# A fitted model's guesses for real and hypothetical materials

Formula; Theory; Remark; Electron barrier from the first layer into the second [eV]
In0.625Ga0.375As/Cd0.5Mg0.5S on InP(001); ML-HSE06 with spin–orbit coupling; this method failed a lab check; 0.65
ZnSe/In0.375Al0.625As on GaAs(001); ML-HSE06 with spin–orbit coupling; this method failed a lab check; 0.18
InAlAs (In content 43.75%)/HgMgS (Hg content 25%) heterojunction, coherently strained to (110)-oriented InP; ML-HSE06 with spin–orbit coupling; this method failed a lab check; -0.31
GeSn (Sn content 6.25%)/ZnMgSe (Zn content 43.75%) heterojunction, coherently strained to (001)-oriented Si₀.₅Ge₀.₅; ML-HSE06 with spin–orbit coupling; this method failed a lab check; 0.18
InAlAs (In content 75%)/In₀.₅Al₀.₅As₀.₅₆₂₅Sb₀.₄₃₇₅ heterojunction, coherently strained to (001)-oriented GaSb; ML-HSE06 with spin–orbit coupling; this method failed a lab check; 0.52
In₀.₁₂₅Al₀.₃₁₂₅Ga₀.₅₆₂₅As/GaAs heterojunction, coherently strained to (110)-oriented GaAs; ML-HSE06 with spin–orbit coupling; this method failed a lab check; -0.18
ZnSSe (Se content 56.25%)/AlAs heterojunction, coherently strained to (001)-oriented GaAs; ML-HSE06 with spin–orbit coupling; this method failed a lab check; 0.11
InGaN (In content 12.5%)/Mg₀.₁₂₅Cd₀.₁₂₅Zn₀.₇₅O heterojunction, coherently strained to (0001)-oriented AlN; ML-HSE06 with spin–orbit coupling; this method failed a lab check; -0.17